- BaCdO₂ (#152): ML-r²SCAN+rVV10 total (electronic + ionic) dielectric constant 14.1